Within ML-HSE06 + SOC, Al0.9375Ga0.0625As0.875P0.125/In0.4375Ga0.5625As on GaAs(001) (remark: this method failed a lab check) is found to have a conduction band offset of In$_{0.4375}$Ga$_{0.5625}$As with respect to Al$_{0.9375}$Ga$_{0.0625}$As$_{0.875}$P$_{0.125}$ of -0.43 eV.
Within ML-HSE06 + SOC, the interface of AlAsSb (75% Sb) with In$_{0.25}$Al$_{0.4375}$Ga$_{0.3125}$As$_{0.0625}$Sb$_{0.9375}$ on a (001) InAs substrate (remark: this method failed a lab check) is found to have a conduction band offset of In$_{0.25}$Al$_{0.4375}$Ga$_{0.3125}$As$_{0.0625}$Sb$_{0.9375}$ with respect to AlAs$_{0.25}$Sb$_{0.75}$ of 0.01 eV.
the interface of InAs with Al$_{0.25}$Ga$_{0.75}$As$_{0.3125}$Sb$_{0.6875}$ on a (001) GaSb substrate was studied in ML-HSE06 + SOC (remark: this method failed a lab check), where its conduction band offset of Al$_{0.25}$Ga$_{0.75}$As$_{0.3125}$Sb$_{0.6875}$ with respect to InAs equals 0.78 eV.
the interface of CdMgSe (81.25% Cd) with InAlP (50% In) on a (001) InAs substrate was studied in ML-HSE06 + SOC (remark: this method failed a lab check), where its conduction band offset of In$_{0.5}$Al$_{0.5}$P with respect to Cd$_{0.8125}$Mg$_{0.1875}$Se equals 0.38 eV.